Machine-learning estimates, not calculations

compound  functional  remark  work of separation [J/m²]
C2/m NbSb2(10-1) on P4/mmm FeNi(100)  surrogate r²SCAN+rVV10  -  2.39
P63/m Nb3Se4(11-20) on P63/m Ti3Se4(11-20)  surrogate r²SCAN+rVV10  -  1.61
Pm$\bar{3}$m TbHg(111) on P6/mmm ThIr$_5$(11$\bar{2}$1)  surrogate r²SCAN+rVV10  -  3.96
Fm$\bar{3}$m PaN(111) on 6H SiC(0001)A  surrogate r²SCAN+rVV10  this method failed a lab check: work of separation  4.37